Compound  Symmetry  Case  Theory  Remark  Result
amorphous Zr54Ge26Co20 oxide  -  -  ML-r²SCAN+rVV10  a learned potential made the glass  Young's modulus 112 GPa
LaEr2V3TeO15  Cmm2  -  ML-r²SCAN+U, with HSE06's ε∞  -  static dielectric constant 12.6
Fe13Ir3  P4/mmm  (210) surface plane  ML-r²SCAN  -  surface energy 2.71 J/m2
ML GeSe contacted by Cu(110)  -  -  ML-r²SCAN+rVV10  -  unrelaxed work of separation 1.83 J/m²
Li2CeP2  P-3m1  -  ML-HSEsol  -  predicted band gap 1.45 eV
RbBaBP2  Fmmm  -  ML-r²SCAN  -  formation energy -0.73 eV/atom
NaSrAuHgAs2  Pmma  -  ML-r²SCAN+rVV10  -  predicted band gap 0.00 eV
a-Si48Ge25Se21Ga6  -  -  ML-r²SCAN+D3  a learned potential made the glass  formation energy -0.21 eV/atom
ML MoSe2 contacted by Ta2Se  -  -  ML-r²SCAN+rVV10 with HSE06 band edges  this method failed a lab check  electron barrier 0.29 eV
Pr4Cu7As6  C2/m  -  ML-r²SCAN  4f levels left out  predicted band gap 0.00 eV
Ga4Se3S  P63/mmc  -  ML-r²SCAN+rVV10  -  hole mass 0.43 m_e
AlGe2SbWO10  R3  (0001) surface plane, from the bulk band edges  ML-r²SCAN+U  -  ionization potential 6.46 eV